Q: What does ML-r²SCAN give for the (110) Sr₄CuFeO₈ surface (space group Cmmm)?
A: The E_surf is 0.94 J m⁻².

Q: What does ML-r²SCAN+rVV10 give for the (001) surface of Np3TeSe6 (space group P21/m)?
A: The E_surf is 0.49 J m⁻².

Task: estimate the ML-r²SCAN result for the (100) Fe₅Pt surface (space group Cmmm).
Answer: E_surf 2.34 J m⁻²

Task: estimate the ML-r²SCAN result for the (001) Sc₄HfN₅ surface (space group I4/m).
Answer: E_surf 1.49 J m⁻²